Machine-learning estimates, not calculations

- monoclinic HfO2 (P21/c), iron in place of one hafnium atom paired with a N_O substitution: ML-HSE06 (remark: shallow levels aren't counted) transition level for +5/+4 relative to the VBM 0.28 eV
- AlN (P63mc), Hf on interstitial sites carrying total charge 0, wurtzite: estimated r2SCAN migration barrier 2.01 eV